Estimates from a network trained on simulations for known or invented materials.

| Compound | Space group | Theory | Total infrared intensity [km/mol] |
|---|---|---|---|
| SbSeS5 | P1, triclinic | ML-r²SCAN+rVV10 and r²SCAN | 629 |
| Li2WS4 | I-42m, tetragonal | ML-r²SCAN+rVV10 and r²SCAN | 1732 |
| Cu2MgGeSe2S2 | P-1, triclinic | ML-r²SCAN | 1662 |
| SbMnS5 | P1, triclinic | ML-r²SCAN+rVV10 and r²SCAN | 1704 |
| Hg12PdPtSe5S5 | C2/m | ML-r²SCAN+rVV10 and r²SCAN | 2973 |
| CuZn2(PO4)2 | P-1, triclinic | ML-r²SCAN and HSE06 | 8168 |
| Cs2Mo3O10 | C2/c, monoclinic | ML-r²SCAN | 8630 |
| Cu4As2O9 | P-3c1, trigonal | ML-r²SCAN | 10500 |
| CaSbAsO6 | P312 | ML-r²SCAN | 5880 |
| RbScS2 | R-3m | ML-r²SCAN+rVV10 and r²SCAN | 2114 |
| ZrSiPo4 | I41/a, tetragonal | ML-r²SCAN | 1199 |
| RbCdZrSe3 | Cmcm, orthorhombic | ML-r²SCAN | 1420 |
| GaPSe | Pbcn | ML-r²SCAN+rVV10 and r²SCAN | 434 |
| Sr4MnTaO8 | Cmmm, orthorhombic | ML-r²SCAN+U and HSE06 | 13159 |
| Co2TaF6 | P21/c, monoclinic | ML-r²SCAN and HSE06 | 2466 |
| RbBi2Cl7 | P-1 | ML-r²SCAN+rVV10 and r²SCAN | 2190 |
| erbium orthovanadate | I4122, tetragonal | ML-r²SCAN+U and HSE06 | 5722 |
| Mg2HfO4 | C2/m, monoclinic | ML-r²SCAN | 5038 |
| Cu4HfSe4 | I-42m, tetragonal | ML-r²SCAN | 473 |
| Na2Mg2RuH8 | Pbam | ML-r²SCAN | 11299 |
| LiAlP4O12 | C2/c, monoclinic | ML-r²SCAN | 14242 |
| K8Rb4FeNi2O9 | Pm | ML-r²SCAN+U and HSE06 | 6373 |
| Fr2KFeF6 | Fm-3m, cubic | ML-r²SCAN+U and HSE06 | 2194 |
| Ca2CuO2I2 | P4/mcc, tetragonal | ML-r²SCAN+U and HSE06 | 3494 |
| Hf15SiO32 | I-42m | ML-r²SCAN | 37387 |
| SrGaON | Pca21, orthorhombic | ML-r²SCAN | 2973 |
| ZrOSe | P213 | ML-r²SCAN | 2923 |
| Y3NbO7 | C2221, orthorhombic | ML-r²SCAN | 13183 |
| BiInSe3 | P21/m, monoclinic | ML-r²SCAN+rVV10 and r²SCAN | 1731 |
| Zn3Al2S6 | Cm, monoclinic | ML-r²SCAN | 4052 |
| Ga2FeRuO6 | R3, rhombohedral | ML-r²SCAN+U and HSE06 | 8503 |
| YTlO3 | Pnma | ML-r²SCAN+U and HSE06 | 4134 |